Task: estimate the ML-r2SCAN+rVV10 result for melt-quenched amorphous Ge9S58Sn19Te14 (remark: a learned potential made the glass).
Answer: density 3.89 g/cm³

Task: estimate the ML-r2SCAN+rVV10 result for melt-quenched amorphous Hf0.51La0.27Ba0.22O1.645 (remark: a learned potential made the glass).
Answer: density 7.35 g/cm³

Q: What does ML-r2SCAN+rVV10 give for melt-quenched amorphous Zr0.69Si0.2Hf0.11O2 (remark: a learned potential made the glass)?
A: The density is 5.32 g/cm³.

Q: What does ML-r2SCAN+rVV10 give for melt-quenched amorphous In18Sb42Te40 (remark: a learned potential made the glass)?
A: The density is 6.06 g/cm³.

Q: What does ML-r2SCAN+rVV10 give for melt-quenched amorphous Ge9S73Te18 (remark: a learned potential made the glass)?
A: The density is 3.06 g/cm³.

Task: estimate the ML-r2SCAN+rVV10 result for melt-quenched amorphous Ca0.94Te0.06O1.06 (remark: a learned potential made the glass).
Answer: density 3.22 g/cm³

Task: estimate the ML-r2SCAN+rVV10 result for melt-quenched amorphous Si0.59Al0.41OxNy (N/(N+O) = 0.31) (remark: a learned potential made the glass).
Answer: density 2.83 g/cm³

Q: What does ML-r2SCAN give for melt-quenched amorphous B5N95 (remark: a learned potential made the glass)?
A: The density is 3.18 g/cm³.

Q: What does ML-r2SCAN+rVV10 give for melt-quenched amorphous As20Bi9Sb31Se40 (remark: a learned potential made the glass)?
A: The density is 5.46 g/cm³.

Q: What does ML-r2SCAN+rVV10 give for melt-quenched amorphous Si0.48K0.39Zr0.13O1.415 (remark: a learned potential made the glass)?
A: The density is 2.71 g/cm³.

Q: What does ML-r2SCAN+rVV10 give for melt-quenched amorphous Si0.67La0.19Al0.14OxNy (N/(N+O) = 0.08) (remark: a learned potential made the glass)?
A: The density is 3.37 g/cm³.

Q: What does ML-r2SCAN+rVV10 give for melt-quenched amorphous Ge11S46Se34Te9 (remark: a learned potential made the glass)?
A: The density is 3.44 g/cm³.

Task: estimate the ML-r2SCAN+rVV10 result for melt-quenched amorphous Ge24S30Sb21Si25 (remark: a learned potential made the glass).
Answer: density 3.84 g/cm³

Q: What does ML-r2SCAN+rVV10 give for amorphous Si94Hf6 oxide (remark: a learned potential made the glass)?
A: The density is 2.54 g/cm³.

Task: estimate the ML-r2SCAN+rVV10 result for melt-quenched amorphous La0.57Ti0.36Ge0.07O1.715 (remark: a learned potential made the glass).
Answer: density 5.45 g/cm³

Task: estimate the ML-r2SCAN+rVV10 result for melt-quenched amorphous La0.4Ta0.27Si0.24Hf0.09O1.935 (remark: a learned potential made the glass).
Answer: density 6.26 g/cm³